ordered Sn0.25Ge0.75Ni2 (001) surface (space group Immm, orthorhombic) / ML-r2SCAN / CO adsorption energy using the regularized-restored SCAN (r²SCAN) functional -1.78 eV